ordered Ga₀.₅Al₀.₅P (space group P4̄m2, no. 115), P-on-Ga antisite
functional: ML-HSE06
remark: further charges may be stable
(+1/0) thermodynamic transition level below the conduction band edge: 0.87 eV

Ge₂Mg₂Mn (space group P4/mbm, no. 127)
functional: ML-r2SCAN
optical dielectric constant (imaginary part, 633 nm): 19.8